Machine-learning estimates, not calculations

1. film of Tl(10-10) [P63/mmc] on TaSb2(001) [C2/m]: ML-predicted r2SCAN+rVV10 work of separation 1.51 J/m²
2. CaSnO3(001)–Ti(0001) interface: ML-predicted r2SCAN+rVV10 (remark: this method failed a lab check: a work of adhesion's change between two substrates) work of separation 5.03 J/m²
3. film of HgIn(11-20) [R-3m] on InSb(100) [F-43m]: ML-predicted r2SCAN+rVV10 (remark: this method failed a lab check: work of separation) work of separation 0.93 J/m²
4. film of MoP(0001) [P-6m2] on HfC(100) [Fm-3m]: ML-predicted r2SCAN+rVV10 work of separation 3.86 J/m²
5. Im-3m Nb(110) on Pnma SrRuO3(010): ML-predicted r2SCAN+rVV10 work of separation 5.42 J/m²
6. Ir(111) on WO3(001) (monoclinic tungsten trioxide structure): ML-predicted r2SCAN+rVV10 (remark: this method failed a lab check: a work of adhesion's change between two substrates) work of separation 0.71 J/m²
7. film of Nb(110) [Im-3m] on BaTiO3(100) [P4mm]: ML-predicted r2SCAN+rVV10 (remark: this method failed a lab check: work of separation) work of separation 2.78 J/m²
8. film of Nb5Te4(110) [I4/m] on Cu(100) [Fm-3m]: ML-predicted r2SCAN+rVV10 work of separation 1.48 J/m²
9. film of ZrC(100) [Fm-3m] on KMgF3(110) [Pm-3m]: ML-predicted r2SCAN+rVV10 (remark: this method failed a lab check: work of separation) work of separation 0.81 J/m²
10. film of Nb3Sn(100) [Pm-3n] on ZnO(10-10) [P63mc]: ML-predicted r2SCAN+rVV10 (remark: this method failed a lab check: work of separation) work of separation 2.44 J/m²
11. Pm-3n Mo3Ga(110) on Fd-3m NdPt2(110): ML-predicted r2SCAN+rVV10 work of separation 4.13 J/m²
12. film of Cd(0001) [P63/mmc] on Zr5Te4(110) [I4/m]: ML-predicted r2SCAN+rVV10 work of separation 0.9 J/m²
13. film of CoSn2(110) [I4/mcm] on AlO2H(100) [Pnma]: ML-predicted r2SCAN+rVV10 (remark: this method failed a lab check: work of separation) work of separation 0.45 J/m²
14. film of Zr5Si3(0001) [P63/mcm] on Ni3Sn4(20-1) [C2/m]: ML-predicted r2SCAN+rVV10 work of separation 3.05 J/m²
15. film of MgTi2O5(001) [Cmcm] on MgV2O6(001) [C2/m]: ML-predicted r2SCAN+rVV10 work of separation 0.91 J/m²
16. film of MoTe2(001) [P21/m] on MnTe(10-10) [P63/mmc]: ML-predicted r2SCAN+rVV10 (remark: this method failed a lab check: work of separation) work of separation 0.26 J/m²
17. film of NiSb(10-10) [P63/mmc] on ScAs(100) [Fm-3m]: ML-predicted r2SCAN+rVV10 work of separation 0.69 J/m²
18. film of TiC(100) [Fm-3m] on PbSe(100) [Fm-3m]: ML-predicted r2SCAN+rVV10 (remark: this method failed a lab check: work of separation) work of separation 0.81 J/m²
19. film of Pm(0001) [P63/mmc] on KF(100) [Fm-3m]: ML-predicted r2SCAN+rVV10 (remark: this method failed a lab check: work of separation) work of separation 0.44 J/m²
20. film of Ta5N6(0001) [P63/mcm] on ZrRu(110) [Pm-3m]: ML-predicted r2SCAN+rVV10 work of separation 3.3 J/m²
21. film of PdGa(110) [P213] on Na(110) [Im-3m]: ML-predicted r2SCAN+rVV10 work of separation 1.51 J/m²
22. film of Sr4As2O(101) [I4/mmm] on SiO2(101) [P41212]: ML-predicted r2SCAN+rVV10 work of separation 2.55 J/m²
23. film of SrTiN2(001) [P4/nmm] on Si3N4(10-10) [P31c]: ML-predicted r2SCAN+rVV10 work of separation 2.29 J/m²
24. Fm-3m HfN(100) on Pnnm FeSe2(010): ML-predicted r2SCAN+rVV10 (remark: this method failed a lab check: work of separation) work of separation 1.59 J/m²